These calculated values have been blurred a little, so none is exact

Within approximate hybrid DFT (HSE06), a defect pair of a Ti dopant on a Hf site and a N dopant on an O site (Ti_Hf–N_O) in monoclinic ordered Hf0.5Zr0.5O2 in Pc (an ordered alloy) is found to have an E_bind for N_O′ + Ti_Hf′ → (N_O-Ti_Hf)′′ (positive = bound) of -0.27 eV.
He migration by the interstitial mechanism in WSe2 in P63/mmc (bulk 2H, charge 0) was studied in approximate hybrid DFT (HSE06), where its migration energy in the (0 0 1) plane equals 0.85 eV.
Within approximate hybrid DFT (HSE06), a defect pair of a Zn dopant on a Ga site and an As dopant on a N site (Zn_Ga–As_N) in wurtzite gallium mononitride (remark: As_N–Zn_Ga can rearrange into a lower defect) is found to have an E_bind for Fermi level in the middle of the gap (positive = bound) of 0.41 eV.
Ta on Zr's site next to Y on Zr's site in monoclinic ZrO2 in P21/c was studied in approximate hybrid DFT (HSE06), where its E_bind for neutral pair from neutral constituents (positive = bound) equals 4.27 eV.
A defect pair of a La dopant on an Al site and a La dopant on an Al site (La_Al–La_Al) in alpha-aluminum(III) oxide in R-3c was studied in approximate hybrid DFT (HSE06), where its (+2/+1) level relative to the valence band maximum equals 0.41 eV.
Within approximate DFT (r2SCAN), Ge migration by the interstitial mechanism in GaP in F-43m (zinc-blende, charge 0) is found to have an E_m (3D) of 1.25 eV.
Within approximate hybrid DFT (HSE06), diffusion of the F_O-Va_O complex in polar orthorhombic hafnium(IV) oxide (q=+1) (remark: At the highest saddle the closed shell isn't the lowest electronic state; If the spin changes on the way, to 2 unpaired electrons, the barrier in r2SCAN could be as low as 2.42 eV; If the spin changes on the way, to 2 unpaired electrons, the barrier in HSE06 could be as low as 2.57 eV; In r2SCAN, in the smaller cell, this record's own spin lies at only 1.73 eV at the highest saddle of the path with 2 unpaired electrons) is found to have a [0 0 1] migration barrier of 2.49 eV.
Within approximate hybrid DFT (HSE06), a defect pair of a S dopant on a C site and a B dopant on a Si site (S_C–B_Si) in 4H-carborundum in P63mc is found to have a (+1/0) level's depth below the conduction band minimum of -0.02 eV.
A defect pair of Fe in an interstitial position and substitutional C (Fe_i–C_Si) in diamond cubic elemental silicon in Fd-3m was studied in approximate hybrid DFT (HSE06), where its E_bind for C_Si^× + Fe_i^• → (C_Si-Fe_i)^• (positive = bound) equals -0.22 eV.
Interstitial Pd (Pd_i) diffusion in tetragonal strontium titanium trioxide (q=+2) was studied in approximate DFT (r2SCAN), where its E_m (3D) equals 3 eV.
A defect pair of a Be dopant on an In site and a Be dopant on an In site (Be_In–Be_In) in zinc-blende indium monophosphide was studied in approximate hybrid DFT (HSE06) (remark: the host may rearrange around Be_In–Be_In(0)), where its E_bind for neutral pair from neutral constituents (positive = bound) equals 0.55 eV.
Within approximate hybrid DFT (HSE06), a defect pair of a vacant Zn site and a Cl dopant on a S site (Va_Zn–Cl_S) in zinc-blende ZnS in F-43m is found to have an E_bind for Cl_S^• + Va_Zn′′ → (Cl_S-Va_Zn)′ (positive = bound) of 1.9 eV.
H migration by the interstitial mechanism in Si3N4 in P63/m (β-phase, charge -1) was studied in approximate hybrid DFT (HSE06), where its [0 0 1] migration barrier equals 0.68 eV.
Within approximate hybrid DFT (HSE06), a defect pair of a N self-interstitial and a B dopant on an Al site (N_i–B_Al) in wurtzite aluminium nitride in P63mc is found to have an E_bind for neutral pair from neutral constituents (positive = bound) of 1.79 eV.
Within approximate hybrid DFT (HSE06), a defect pair of an In dopant on a Ga site and a C dopant on an O site (In_Ga–C_O) in monoclinic gallium sesquioxide is found to have an E_bind for C_O′′ + In_Ga^× → (C_O-In_Ga)′′ (positive = bound) of 0.14 eV.
Within approximate DFT (r2SCAN), vanadium migration by the vacancy mechanism in Cu in Fm-3m (fcc, on Cu's site, paired with a vacancy of Cu) is found to have an E_m (3D) of 0.87 eV.